## tetragonal SrO2(001) on tetragonal MnF2(100)
ML-r²SCAN+rVV10 with HSE06 band edges results
valence offset (film less substrate): 1.12 eV

## cubic Cs2GeF6(111) on β-TeO3(11-20), lattice match 2
ML-r²SCAN+rVV10 with HSE06 band edges results
valence offset (film less substrate): 0.56 eV

## trigonal Si3N4(10-10) on SrCu4S3(011) (Cmcm)
ML-r²SCAN+rVV10 with HSE06 band edges results
valence offset (film less substrate): -1.65 eV

## trigonal CaZn2As2(0001) on hexagonal MoSe2(0001)
ML-r²SCAN+rVV10 with HSE06 band edges results
valence offset (film less substrate): 0.96 eV

## cubic YN(100) on cubic CdTe(100), lattice match 2
ML-r²SCAN+rVV10 with HSE06 band edges results
valence offset (film less substrate): -0.08 eV

## PuBr3-type DyCl3(010) on rhombohedral Ca2AsI(10-14)
ML-r²SCAN+rVV10 with HSE06 band edges results
remark: 4f levels left out
valence offset (film less substrate): -4.09 eV

## P21/m TiS3(001) on P4/nmm NdOCl(001)
ML-r²SCAN+rVV10 with HSE06 band edges results
remark: 4f levels left out
valence offset (film less substrate): 2.05 eV

## trigonal MgCl2(0001) on cubic SrTe(100)
ML-r²SCAN+rVV10 with HSE06 band edges results
valence offset (film less substrate): -4.66 eV

## cubic ZnS(110) on tetragonal InGaAs2(100) [zincblende (110)], lattice match 2
ML-r²SCAN+rVV10 with HSE06 band edges results
valence offset (film less substrate): -1.50 eV

## Fm-3m SrF2(110) on Pm-3m BaSnO3(100)
ML-r²SCAN+rVV10 with HSE06 band edges results
valence offset (film less substrate): -2.77 eV

## hexagonal CdSe(11-20) on orthorhombic BaTiO3(100)
ML-r²SCAN+rVV10 with HSE06 band edges results
valence offset (film less substrate): 2.02 eV

## cubic ZnFe2O4(100) on rhombohedral LaCuO2(01-12)
ML-r²SCAN+rVV10 with HSE06 band edges results
valence offset (film less substrate): -0.78 eV

## rock-salt MgO(100) on orthorhombic AlInN2(100) [wurtzite (11-20)]
ML-r²SCAN+rVV10 with HSE06 band edges results
valence offset (film less substrate): -1.91 eV

## rhombohedral BaTiO3(11-20) on rhombohedral Al2O3(01-12), lattice match 3
ML-r²SCAN+rVV10 with HSE06 band edges results
valence offset (film less substrate): -0.13 eV

## tetragonal AlGaAs2(112) [zincblende (110)] on trigonal La2O3(01-11)
ML-r²SCAN+rVV10 with HSE06 band edges results
valence offset (film less substrate): 2.64 eV

## zircon-type HfSiO4(100) on orthorhombic SrZnO2(001)
ML-r²SCAN+rVV10 with HSE06 band edges results
valence offset (film less substrate): -1.03 eV

## I4/mmm BaO2(001) on I-42m Ag2ZnSnS4(001)
ML-r²SCAN+rVV10 with HSE06 band edges results
valence offset (film less substrate): -0.79 eV

## spinel MgIn2S4(100) on orthorhombic BaTiO3(100)
ML-r²SCAN+rVV10 with HSE06 band edges results
valence offset (film less substrate): 0.70 eV

## orthorhombic Sb2S3(100) on rhombohedral CaCN2(01-12), lattice match 2
ML-r²SCAN+rVV10 with HSE06 band edges results
valence offset (film less substrate): 0.17 eV

## orthorhombic LaInO3(100) on tetragonal Na2HgO2(110)
ML-r²SCAN+rVV10 with HSE06 band edges results
valence offset (film less substrate): 0.18 eV

## β-PbF2(110) on tetragonal MgF2(100)
ML-r²SCAN+rVV10 with HSE06 band edges results
valence offset (film less substrate): 2.76 eV

## orthorhombic GeS(001) on cubic Ca3SnO(100)
ML-r²SCAN+rVV10 with HSE06 band edges results
valence offset (film less substrate): -1.57 eV

## tetragonal BaAl2Te4(100) on cubic BeSe(110)
ML-r²SCAN+rVV10 with HSE06 band edges results
valence offset (film less substrate): 0.25 eV

## P-3m1 BaMg2Bi2(0001) on P63/mmc MoO2(0001)
ML-r²SCAN+rVV10 with HSE06 band edges results
valence offset (film less substrate): 1.84 eV